Surrogate-model predictions

compound & space group & case & functional & result \\
\hline
In0.5Ga0.5As, with In and Ga in alternate (001) planes (the real alloy is mostly random) & - & Hf(i)^+4 & surrogate r2SCAN & long-range migration barrier 1.66 eV \\
AlN & P63mc & 0 state of Bi on interstitial sites, wurtzite & estimated r2SCAN & migration enthalpy 1.17 eV \\
Y2O3 & Ia-3 & migration of interstitial P, bixbyite, charge -1 & estimated HSE06 & diffusion barrier 1.45 eV \\
InP & F-43m & mobile interstitial I [+3], zinc-blende & surrogate r2SCAN & long-range migration barrier 1.49 eV \\
WSe2 & P63/mmc & Ge migration by the interstitial mechanism, bulk 2H, charge 0 & ML-predicted r2SCAN & long-range migration barrier 1.11 eV \\
hexagonal La2O3 & - & C_O-V_O pair in charge state -2 & ML-estimated r2SCAN & migration barrier 2.35 eV \\
MgO & Fm-3m & Ge_Mg–V_Mg pair in the 0 charge state, rock-salt & estimated HSE06 & rate-limiting migration barrier 2.58 eV \\
θ-Al2O3 & - & +4 state of interstitial Mo & ML-estimated r2SCAN & migration enthalpy 1.73 eV \\
bcc Ta & - & Fe_Ta + V_Ta complex & ML-estimated r2SCAN & migration enthalpy 1.27 eV \\
BAs & F-43m & Ca(B) diffusing via V(B) carrying total charge +2, zinc-blende & ML-predicted HSE06 & migration energy 3.71 eV \\
SrTiO3 & I4/mcm & Ba migration by the interstitial mechanism, tetragonal, charge +2 & ML-estimated r2SCAN & migration barrier 1.61 eV \\
silicon & - & Sc on interstitial sites in charge state +3 & ML-predicted r2SCAN & migration barrier 1.37 eV \\
4H-SiC & - & I(C) diffusing via V(C) in charge state +1 & ML-estimated r2SCAN & migration barrier 5.38 eV \\
zinc-blende GaAs & - & 0 state of the interstitial O atom & surrogate r2SCAN & migration barrier 1.96 eV \\
rock-salt TiC & - & Nb_C–V_C complex & surrogate r2SCAN & energy barrier for diffusion (excluding formation) 4.95 eV \\
ZrO2 & - & Na interstitial in the +1 charge state, monoclinic & surrogate r2SCAN & activation energy for migration 2.32 eV \\